Rough figures, taken from calculations and perturbed at random

{"formula": "4H-SiC", "sg": "P63mc", "case": "Sc on Si's site next to vanadium (V, which isn't a vacancy) on Si's site", "xc": "approximate HSE06", "binding energy (isolated defects minus complex) for (Sc_Si–vanadium_Si)²⁻ from Sc_Si¹⁻ + vanadium_Si¹⁻ [eV]": -0.19}
{"formula": "ferroelectric orthorhombic HfO2", "case": "Sr on Hf's site next to Ta on Hf's site", "xc": "approximate HSE06", "binding energy (positive if they attract) (Sr_Hf(-2) + Ta_Hf(0) → Sr_Hf–Ta_Hf(-2)) [eV]": 0.09}
{"formula": "Hf0.5Zr0.5O2 in hafnia's polar orthorhombic form, with Hf and Zr in alternate (001) planes", "case": "carbon at an oxygen site paired with tungsten substituting for hafnium", "xc": "approximate HSE06", "remark": "the host may rearrange around C_O–W_Hf(+6); C_O–W_Hf(+6) may not be converged; the host may rearrange around C_O(+4)", "pair binding energy (C_O(+4) + W_Hf(+2) → C_O–W_Hf(+6)) [eV]": -0.1}
{"formula": "monoclinic ZrO2", "sg": "P21/c", "case": "F_i-H_i pair", "xc": "approximate HSE06", "remark": "F_i–H_i can rearrange into a lower defect; the host may rearrange around F_i(0); F_i can rearrange into a lower defect", "stabilization energy of the pair in F_i(0) + H_i(+1) → F_i–H_i(+1) [eV]": -0.05}